| crystal | symmetry | case | method | remark | result |
|---|---|---|---|---|---|
| I4/m Nb5Te4(100) on Pm-3m MgAu(100) | - | - | ML-r²SCAN+rVV10 | - | junction contact potential -0.21 eV |
| In7 Ir1 O8 Si1 | F-43m | Ir-site vacancy | ML-DD-RSH-CAM | further charges may be stable | donor ionization energy (+1/0) 0.24 eV |
| Ba1 Na3 O12 W4 | Im-3 | - | ML-r2SCAN | - | electronic DOS g(EF) 0.199 per eV per atom |
| Ba1 Ge1 S2 | Pm | - | ML-r2SCAN | - | αh 1.76 |
| As3 Bi1 Ga1 Y12 | Cm | - | ML-r²SCAN+rVV10 | - | atomic volume 27.5 Å³ per atom |
| Al5 Rh1 Ru4 | P4/mmm | - | ML-r2SCAN | - | Im ε_inter at ħω = 0.5 eV 44.9 |
| O2 Pr2 Te1 | Pca2₁ | - | ML-r2SCAN | - | F_vib(200 K) 20.3 meV atom⁻¹ |
| As1 Nb1 Ni2 O7 | Cm | - | ML-r²SCAN+U | - | bulk/shear modulus ratio 2.32 |